melt-quenched amorphous Ta0.84Sr0.16O2.26 by ML-r2SCAN with HSE06's shift (remark: a learned potential made the glass; this method failed a lab check) → estimated Tauc gap energy E_T 4.72 eV
melt-quenched amorphous GeMgOxNy (Ge:Mg = 81:19, O:N = 91:9) by ML-r2SCAN meta-GGA (remark: a learned potential made the glass) → formation energy -2.08 eV atom⁻¹